Estimated by a model fitted to DFT

Crystal & Case & Theory & Pair binding energy (C_O(+6) + Lu_Hf(-1) → C_O–Lu_Hf(+5)) [eV] \\
\hline
ferroelectric orthorhombic HfO2 & 1NN complex of one C atom in place of a host O atom with Lu at a site normally held by Hf & ML-estimated HSE06 & 1.22 \\